Estimated by a model fitted to DFT

monoclinic InGaZnO4 (P2/m, monoclinic), pair made of germanium replacing zinc and a vacancy on the indium sublattice, long-range-ordered alloy by estimated HSE06 (remark: shallow levels aren't counted) -> (0/+2) thermodynamic transition level below the conduction band edge 2.26 eV
alpha-quartz GeO2 (P3121), vacancy of O next to interstitial Cu by ML-predicted HSE06 -> binding energy Eb ((V_O-Cu_i)[-1] formed from V_O[0] + Cu_i[-1], isolated defects minus complex) 0.84 eV
rhombohedral LaAlO3 (R-3c, rhombohedral), pair made of antimony replacing lanthanum and yttrium replacing aluminum by ML-HSE06 (remark: shallow levels aren't counted) -> (0/+2) thermodynamic transition level above the valence band edge 3.12 eV
monoclinic HfO2, pair made of silver replacing hafnium and yttrium replacing hafnium by ML-predicted HSE06 -> binding energy Eb ((Ag_Hf-Y_Hf)[+1] formed from Ag_Hf[+1] + Y_Hf[0], isolated defects minus complex) 0.74 eV